# Approximate values from a learned model for known or invented materials

crystal, theory, γ_int [J m-2]
NiAs in contact with AlSb(001), ML-DFT-r2SCAN, 0.66
TaRu on ZnTe(001), ML-DFT-r2SCAN, 0.84
TiSi in contact with AlSb(001), ML-DFT-r2SCAN, 1.29
Y2C in contact with CdZnTe2(001), ML-DFT-r2SCAN, -1.12
PdSn3 on diamond(111), ML-DFT-r2SCAN, 3.58
TiNi in contact with 4H-SiC(0001), ML-DFT-r2SCAN, 1.17
WGe2 in contact with 6H-SiC(0001), ML-DFT-r2SCAN, 2.06
LaPd3 in contact with AlGaAs2(001), ML-DFT-r2SCAN, 0.11
Nb3Au2 in contact with AlSb(110), ML-DFT-r2SCAN, 0.70
Cr3Ga in contact with InP(001), ML-DFT-r2SCAN, 1.14
Zr3In in contact with AlN(0001), ML-DFT-r2SCAN, 1.08
Na on InAs(001), ML-DFT-r2SCAN, -0.92